Surrogate-model predictions

At the ML-estimated r²SCAN+rVV10 level, Fm-3m CeO2(111) on I41/a CaZnF4(112) shows a work of separation of 1.4 J/m^2.
According to ML-estimated r²SCAN+rVV10, the I4/m Ti5Se4(110)/P63/mmc titanium(10-10) interface has a work of separation of 2.31 J/m^2.
According to ML-estimated r²SCAN+rVV10, the P63/mmc AuSn(10-10)/P63/mmc molybdenum disulfide (0001) interface (remark: this method failed a lab check: work of separation) has a work of separation of 0.46 J/m^2.
According to ML-estimated r²SCAN+rVV10, the Pnma barium iodide (101)/P-3m1 SrMg2As2(10-11) interface has a work of separation of 0.37 J/m^2.
At the ML-estimated r²SCAN+rVV10 level, the P4/mmm CoPt(001)/I4/mmm Sr4P2O(001) interface (remark: this method failed a lab check: work of separation) shows a work of separation of 1.95 J/m^2.
At the ML-estimated r²SCAN+rVV10 level, the F-43m LuNiSb(100)/P4/nmm barium hydride chloride (001) interface shows a work of separation of 0.96 J/m^2.
According to ML-estimated r²SCAN+rVV10, the P-3m1 Sb2Te(0001)/P4/mmm NbIr(100) interface has a work of separation of 2.38 J/m^2.
According to ML-estimated r²SCAN+rVV10, the I4/mcm dimolybdenum boride (211)/Pm-3m potassium magnesium fluoride (100) interface (remark: this method failed a lab check: work of separation) has a work of separation of 0.69 J/m^2.
According to ML-estimated r²SCAN+rVV10, the Pm-3m TbHg(110)/Cmcm SrSn(010) interface has a work of separation of 1.12 J/m^2.
At the ML-estimated r²SCAN+rVV10 level, the P21/c arsenic triselenide (010)/I-42d cadmium tin arsenide (110) interface shows a work of separation of 0.37 J/m^2.
According to ML-estimated r²SCAN+rVV10, the R-3m Ti8C5(01-12)/Pm-3m ScPd3(100) interface has a work of separation of 3.26 J/m^2.
According to ML-estimated r²SCAN+rVV10, the Fm-3m sodium bromide (100)/I-42d copper indium telluride (001) interface has a work of separation of 0.13 J/m^2.
According to ML-estimated r²SCAN+rVV10, the I4/mcm Ta5Ge3(110)/P4/mmm platinum manganese (110) interface has a work of separation of 3.9 J/m^2.
According to ML-estimated r²SCAN+rVV10, tantalum(V) nitride (011) with a copper(001) overlayer (remark: this method failed its lab check) has a work of separation of 1.52 J/m^2.
At the ML-estimated r²SCAN+rVV10 level, the Fm-3m cadmium oxide (100)/P2/c lutetium tantalate (11-1) interface shows a work of separation of 1.28 J/m^2.
At the ML-estimated r²SCAN+rVV10 level, the P63/mmc rhenium(10-11)/I4/mmm NbGa3(001) interface shows a work of separation of 4.8 J/m^2.